Values estimated by a neural network for possibly hypothetical materials (not first-principles results).

1. Sr6BaOs2O12 (C2/m, no. 12): ML-r2SCAN and HSE06 ε(0) 18.2
2. CsRbNaIn4CuI8 (C2/m, no. 12): ML-r2SCAN+rVV10 and HSE06 ε(0) 19.6
3. KSrPO4 (Pnma, no. 62): ML-DFT (r2SCAN) ε(0) 8.6
4. Sr2Cl3F13 (P-1): ML-PBE0 ε(0) 7.0
5. LaLi3S3 (R-3, no. 148): ML-DFT (r2SCAN) ε(0) 10.8
6. Sr2GaRhO5 (Cmc21): ML-DFT (r2SCAN) ε(0) 12.7
7. CaZr2Mn3Sn2O12 (Im-3, no. 204): ML-r2SCAN+U and HSE06 ε(0) 32.7
8. CaFe2Sb2(PO4)5(SO4) (P1, no. 1): ML-r2SCAN+U+rVV10 and HSE06 ε(0) 8.2
9. SrTe2O7 (Imma, no. 74): ML-r2SCAN and r2SCAN+rVV10 ε(0) 13.0
10. K2CeSi3O9 (P63/m, no. 176): ML-r2SCAN and HSE06 ε(0) 8.2
11. C6H2O2F4 (P21/c): ML-r2SCAN+rVV10 and HSE06 ε(0) 3.85
12. GaGe8As (Imm2, no. 44): ML-r2SCAN and r2SCAN+rVV10 ε(0) 15.7
13. Fe3Li2O6(OBr)2·2H2O (Cc, no. 9): ML-DFT (r2SCAN) ε(0) 9.0
14. Lu2Sc2GaAl3Te12 (P-1, no. 2): ML-hybrid DFT (HSE06) ε(0) 12.1
15. apatite-type Sr5(VO4)3Br: ML-DFT (r2SCAN) ε(0) 10.6
16. Ca2Al2PO7 (P-1, no. 2): ML-DFT (r2SCAN) ε(0) 8.1